monoclinic AgNbS3 [P2_1/m] by ML-r2SCAN+rVV10 shifted to the HSE06 gap -> static refractive index n(0) 3.8
orthorhombic LaP5O14 by ML-r2SCAN+U shifted to the HSE06 gap -> static refractive index n(0) 1.58
orthorhombic Na2VF4 [Imma] by ML-r2SCAN+U shifted to the HSE06 gap -> static refractive index n(0) 1.43
RbLiGa2Br8 [R-3] by ML-r2SCAN+rVV10 shifted to the HSE06 gap -> static refractive index n(0) 1.8
orthorhombic TbScTe3 [Pnma] by ML-r2SCAN shifted to the HSE06 gap -> static refractive index n(0) 3.2
NaCsCeBr6 [I4mm] by ML-r2SCAN+rVV10 shifted to the HSE06 gap -> static refractive index n(0) 1.8
KNp(PO4)2 [C2/c] by ML-r2SCAN shifted to the HSE06 gap -> static refractive index n(0) 1.7
monoclinic Ca2Gd3Np3P3O7 [P2_1/c] by ML-r2SCAN shifted to the HSE06 gap -> static refractive index n(0) 3.2
monoclinic LiCr2F6 [Pc] by ML-r2SCAN+U shifted to the HSE06 gap -> static refractive index n(0) 1.59
orthorhombic SrNiW2O8 [Pbcn] by ML-r2SCAN shifted to the HSE06 gap -> static refractive index n(0) 2.1
trigonal NaKTcCl6 [P-31c] by ML-r2SCAN+rVV10 shifted to the HSE06 gap -> static refractive index n(0) 1.8
hexagonal K4GeO4 [P6_3/mmc] by ML-r2SCAN shifted to the HSE06 gap -> static refractive index n(0) 1.6